However they are worded, all statements below give machine-learned estimates of the named method's results, not calculations or measurements. Some random noise has been added.

Our ML-HSE06 hybrid DFT estimate of the binding energy of the complex for neutral pair from neutral constituents (energy cost of separating the pair) for the titanium–vacancy pair (V_Si–Ti_Si) in diamond cubic silicon (Fd-3m) is 2.99 eV.
Method: ML-HSE06 hybrid DFT; property: binding energy of the complex (energy released on pairing) for neutral pair from neutral constituents; structure: substitutional hydrogen adjacent to substitutional antimony (HGe–SbGe) in germanium (Ge); value: 1.62 eV.
If ML-HSE06 hybrid DFT is used for an Ag atom occupying a Ge lattice site complexed with a B atom occupying a Ge lattice site (Ag_Ge–B_Ge) in zinc-blende Si0.5Ge0.5 (ordered alloy), the resulting binding energy (positive if they attract) (between neutral defects) is 0.2 eV.
With the ML-HSE06 hybrid DFT functional, the binding energy (positive if they attract) (between neutral defects) for a nearest-neighbor Cr<sub>i</sub>–Pt<sub>i</sub> pair in α-germanium works out to about 0.8 eV.
With the ML-HSE06 hybrid DFT functional, the Eb for neutral defects (positive means attraction) for the (Ta_Si–Ag_Si) defect complex in zinc blende SiGe (an ordered alloy) works out to about 1.1 eV.
ML-HSE06 hybrid DFT puts the interstitial trapping energy for a single SV defect in diamond cubic silicon with an extra Sc atom between lattice sites attached (remark: all defects neutral) at about 3.4 eV.
ML-HSE06 hybrid DFT predicts the interstitial detachment energy (cost of moving the added interstitial far from the cluster, all species neutral) for the defect in diamond cubic elemental silicon made by adding an interstitial O atom to a vacancy whose nearest neighbours include one P to be 2.48 eV.
Checked the ML-HSE06 hybrid DFT interstitial trapping energy for the Co interstitial held at the vacancy-dopant cluster P2V in diamond cubic Si (Fd-3m) (remark: all defects neutral) and got 3.88 eV.
Turning to diamond cubic silicon containing an extra F atom between lattice sites attached to a vacancy decorated with one Zn on adjacent substitutional sites, the ML-HSE06 hybrid DFT attachment energy (one extra neutral interstitial joining a neutral cluster, positive if bound) amounts to 2.7 eV.
ML-HSE06 hybrid DFT puts the Eb for neutral defects (isolated defects minus complex) for the strontium–aluminum complex (SrSi–AlGe) in zinc-blende SiGe (F-43m, cubic, ordered alloy structure) at 1.33 eV.
For the binding energy of the added interstitial for interstitial Ru trapped by the vacancy-dopant cluster In3V in α-germanium (remark: all defects neutral), the ML-HSE06 hybrid DFT value is 1.8 eV.
The ML-HSE06 hybrid DFT number for the binding energy (neutral pair from neutral constituents, positive = bound) of interstitial Ag next to interstitial Co in diamond cubic Si (Fd-3m) is 0.8 eV.
For the defect in germanium made by adding interstitial H to a monovacancy with one Zn substituted in its first shell, the ML-HSE06 hybrid DFT capture energy (drop in energy on adding one neutral interstitial to the neutral cluster) is about 1.9 eV.
